Estimated by a model fitted to DFT

Calculations on tin hopping between interstitial positions in SiC (silicon carbide) in P6₃mc (4H, charge state -2) with ML-predicted DFT-HSE06 yield a migration barrier of 1.76 eV.

With ML-predicted DFT-HSE06, we obtain for vanadium migration by the interstitial mechanism in ZrO2 in P42/nmc (tetragonal, charge +2) a migration barrier of 2.37 eV.

Calculations on As migration by the interstitial mechanism in Al2O3 in R-3c (corundum, charge +1) with ML-estimated DFT-HSE06 yield a migration barrier of 2.15 eV.